At the ML-r2SCAN with hybrid band edges level, amorphous Tb2O3 on GaAs (remark: a learned potential made the glass; this method failed a lab check; 4f levels left out) shows an electron barrier height of 1.61 eV.
According to ML-r2SCAN with hybrid band edges, amorphous Sc0.6Ti0.4O1.03N0.44 on 3C-SiC (remark: a learned potential made the glass; this method failed a lab check) has an electron barrier height of 1.10 eV.
According to ML-r2SCAN with hybrid band edges, amorphous Ti1O1.71N0.19 on InGaP2 (remark: a learned potential made the glass; this method failed a lab check) has an electron barrier height of 0.43 eV.
According to ML-r2SCAN with hybrid band edges, the interface between a-Sr0.5La0.5O1.07N0.12 and 4H-SiC (remark: a learned potential made the glass; this method failed a lab check) has an electron barrier height of -0.49 eV.
At the ML-r2SCAN with hybrid band edges level, the interface between a-Zn0.9Hf0.1O0.67N0.29 and monolayer WS2 (remark: a learned potential made the glass; this method failed a lab check) shows an electron barrier height of 0.32 eV.
At the ML-r2SCAN with hybrid band edges level, the interface between a-LuO1.29N0.14 and 4H-SiC (remark: a learned potential made the glass; this method failed a lab check) shows an electron barrier height of -0.09 eV.
At the ML-r2SCAN with hybrid band edges level, the interface between a-TaO1.52N0.65 and AlGaAs2 (remark: a learned potential made the glass; this method failed a lab check) shows an electron barrier height of 0.01 eV.
According to ML-r2SCAN with hybrid band edges, the interface between a-B0.8Dy0.2O1.5 and GaN (remark: a learned potential made the glass; this method failed a lab check; 4f levels left out) has an electron barrier height of 3.79 eV.